BaCaZn$_{2}$Al$_{2}$ [P$\bar{3}$m1]; ML-r2SCAN; reflectivity at the dip 47 %
Ca$_{5}$GeP$_{2}$ [P2$_{1}$/c]; ML-r2SCAN; e⁻ polaron binding energy 27 meV
BaRu2Al2 [I4/mmm]; ML-r2SCAN; minimum plasma frequency 1.9 eV
MnGaPo$_{2}$ [P6/m]; ML-r2SCAN; SOC-corrected formation energy -0.1 eV per atom
BaPaTa$_{9}$Br$_{21}$Cl$_{14}$ [P1]; ML-r2SCAN+SOC; conduction-band spin-splitting constant α 0.099 eV Å
Pt$_{3}$Rh$_{4}$Sb$_{4}$ [Immm]; ML-r2SCAN+rVV10; λ × ρ$_{0}$ 18 ×10⁻¹⁶ Ω m²
GdV10O17 [C2/c]; ML-r2SCAN+U; longitudinal wave speed c$_{L}$ 7.7 km/s
WPdBi [C2/c], neutral Pd vacancy; ML-r2SCAN; change in net spin moment caused by a single vacancy 0.00 μ_B
cubic CeGeRu3 (111) surface [Pm-3m]; ML-r2SCAN; average surface stress (f$_{xx}$ + f$_{yy}$)/2 (positive in tension) 2.2 N/m
SrInSbO$_{5}$ [C2/m]; ML-r2SCAN; refractive index n 1.9
Mg(BF4)2 [C2/c]; ML-r2SCAN and r2SCAN+rVV10; electronic polarizability 6.4 Å³ per formula unit
La$_{11}$AlTe$_{2}$Pd$_{3}$ [I4$_{1}$22]; ML-r2SCAN; absorption cross section per unit volume of a small sphere in water from 700 to 1350 nm 5.2 μm²/μm³